Crystal & Theory & Remark & Bond length (mean) [Å] \\
\hline
amorphous Nb54Hf25Ti14As7 oxide & ML-r²SCAN+rVV10 & a learned potential made the glass & 1.988 \\
non-crystalline (ZrO$_{2}$)$_{0.532}$(La$_{2}$O$_{3}$)$_{0.156}$(WO$_{3}$)$_{0.208}$(TiO$_{2}$)$_{0.104}$ & ML-r²SCAN+rVV10 & a learned potential made the glass & 2.196 \\
a-Co$_{62}$Mo$_{7}$P$_{31}$ & ML-r²SCAN & a learned potential made the glass & 2.479 \\
amorphous Si62Ni25Al13 oxide & ML-r²SCAN+rVV10 & a learned potential made the glass & 1.723 \\
non-crystalline Al$_{11}$Ga$_{6}$Te$_{29}$Se$_{54}$ & ML-r²SCAN+rVV10 & a learned potential made the glass & 2.490 \\
amorphous Al76Zr24 oxynitride with 50% N & ML-r²SCAN+rVV10 & a learned potential made the glass & 1.946 \\
a-Fe$_{51}$Nb$_{35}$B$_{9}$C$_{5}$ & ML-r²SCAN & a learned potential made the glass & 2.658 \\
non-crystalline Zn$_{0.64}$Zr$_{0.33}$Si$_{0.03}$O$_{0.738}$N$_{0.415}$ & ML-r²SCAN+rVV10 & a learned potential made the glass & 2.070 \\
amorphous Nb52Al48 oxide & ML-r²SCAN+rVV10 & a learned potential made the glass & 1.897 \\
amorphous Ca66Zr34 & ML-r²SCAN & a learned potential made the glass & 3.548 \\
non-crystalline Ti$_{0.63}$Si$_{0.37}$O$_{0.8}$N$_{0.8}$ & ML-r²SCAN+rVV10 & a learned potential made the glass & 1.917 \\
non-crystalline W$_{24}$Te$_{76}$ & ML-r²SCAN+rVV10 & a learned potential made the glass & 2.685 \\